Compound, Space group, Case, Theory, Remark, Result
Sr3Sc(CN2)2F5, Cm, "F migration by the vacancy mechanism, charge: -1, path: the easiest", ML-r2SCAN on a learned potential's paths, -, barrier height for migration 0.59 eV
"melt-quenched amorphous titanium-germanium-selenium (28 at.% Ti, 13 at.% Ge and 59 at.% Se)", -, -, ML-r2SCAN+rVV10, a learned potential made the glass, ρ 4.47 g/cm^3